Estimates, from a fitted model

Columns: ML-estimated band gap [electronvolts]; ML-estimated formation enthalpy [eV/atom]; ML-estimated modulus of rigidity [GPa]
NaHgOBr: 2.9 -1.1 11
ordered KIn0.5Ga0.5Te2: 1.6 -0.8 12
monoclinic SnMgGeO5 [C2/c]: 4.5 -2.3 64
Lu0.16Tb0.84VO4: 3.6 -3.2 51
In0.94Pd0.06GaCuS3.5: 1.9 -0.74 26
PtIn2BaS5: 1.9 -1.1 22
Al4Mn2Ba5Te6S7: 2.2 -1.6 19
TiAgSe2: 0.44 -0.9 24
Ga0.28Al0.72P: 2.4 -0.71 50
CuK6Te2O10: 2.5 -1.7 25
MgCd2Sb2: 0.35 -0.24 16
Pr4Se3S4: 1.6 -2.1 34
Cd0.39Mg0.61Se: 3.0 -1.2 16
BaMnSeF: 2.1 -2.4 28
La7CsTe11: 1.1 -1.8 23
GaP0.37Sb0.63: 1.1 -0.32 41
Lu0.6Yb1.4S3: 2.1 -2.2 33
V0.98Cu0.02O2: 0.64 -2.5 72
K2RbPd0.98Mg0.02F5: 3.2 -2.6 15
Y4GaSbS8.55O0.45: 2.2 -1.8 32
Cr2Os2O7: 0.37 -1.6 100
Y3BiSb3Pd4: 0.35 -1.0 35
AgBiRb2Cl6: 2.7 -1.5 9
Zn2Sb0.8As0.2N3: 1.9 -0.12 74
In5Zn4CsSe12: 2.0 -0.79 17
WPrLi6N5: 2.6 -0.9 52
ZnLa2Hf3O10: 4.9 -3.6 76
Al3.92Mg0.08SiC4: 2.5 -0.26 110
GaAsSeO3 [P1]: 3.3 -1.4 19
ZnKLaSe3: 2.7 -1.6 15
tetragonal LaCu0.99Ca0.01TeO [P4/nmm]: 2.3 -2.1 30
In2Se5: 1.6 -0.43 13